Surrogate-model predictions for known or invented materials

- K3NaCu2H6 [P-3m1]: ML-r²SCAN hole mass 2.8 m0
- Sc2GeSb [Cmcm], (010) surface: an ML model of the study of adsorption in HSE06 (starting from r²SCAN's structures) HSE06 adsorption energy of O 0.0 eV
- Ba2V2O7 [C2/m], (11-1) surface, from the bulk band edges: ML-HSE06 E_vac − E_VBM 7.6 eV
- F-43m SiC(110) on Pnnm FeP2(001): ML-r²SCAN+rVV10 (remark: this method failed a lab check) separation work 3.2 J m⁻²